Estimates, from a fitted model

# ML-estimated thermal conductivity [W m⁻¹ K⁻¹]; ML-estimated Debye temperature [K]; ML-estimated formation enthalpy [eV per atom]; ML-estimated modulus of compression [GPa]; ML-estimated average atomic volume [Å³]
NaO₆Si₂Y | 3.7, 550, -3.29, 90, 12.6
MgPtSb | 48, 260, -0.69, 110, 20
AsClO | 2.0, 190, -1.09, 14, 22
Co₃O₂Te₆ | 8, 240, -0.46, 73, 20
AgRb₂Sb | 0.8, 130, -0.41, 16, 37
Cs4GeO4 (P21/c) | 0.68, 160, -1.88, 29, 24
Mg₃Si₇TiYb₆ | 1.8, 320, -0.63, 75, 21
Sm3Sc5Se12 | 1.3, 270, -1.99, 69, 24
ClS₄W₃ | 7.9, 220, -0.75, 67, 18.9
Be2CdSn2GeP6 | 6.1, 400, -0.22, 78, 21
CsO₇ScSi₂Sr | 1.8, 470, -3.32, 90, 14.3
H₆NO₄V | 1.6, 380, -1.15, 24, 9.0
Mn0.6La0.4PSe3 | 1.7, 200, -0.76, 37, 25
SeTeZr | 3.3, 200, -1.26, 34, 27
NTe2 | 2.6, 160, 0.46, 26, 24
Li6Ca3MgBr8Cl6 | 1.0, 240, -2.19, 26, 24
P₀.₀₆Nb₀.₉₄N₀.₉₄ | 37, 460, -1.14, 290, 10.7
Eu2As2S5 (Pca21) | 1.2, 230, -1.23, 37, 24
Pb0.9Ge0.1S | 0.9, 190, -0.48, 43, 26
BiF₈Rb | 1.1, 170, -1.93, 14, 16.5
Mg₂Si₀.₀₄Sn₀.₉₆ | 5.0, 350, -0.25, 42, 26
Dy₃Li₃O₁₂W₂ | 2.5, 410, -2.98, 130, 11.8
Ag₂GeO₆Se | 1.6, 250, -0.95, 69, 13.2
SiW | 28, 490, -0.24, 260, 13.9